{"formula": "YbHoB₄(211) surface", "sg": "Pbam", "xc": "ML-r²SCAN", "E_vac − EF [eV]": 3.28}
{"formula": "Tc₄WTaLa₄C₅(010) surface", "sg": "Pmmn", "xc": "ML-r²SCAN", "E_vac − EF [eV]": 2.42}